Estimates for ideal, clean interfaces

Within ML-r²SCAN+rVV10, a film of cubic BaNbO3(111) on C15 LuIr2(111) is found to have a work of separation of 3.09 J m⁻². Within ML-r²SCAN+rVV10, a film of 1T-PtTe2(0001) on tetragonal Zr2Ni(211) is found to have a work of separation of 2.22 J m⁻².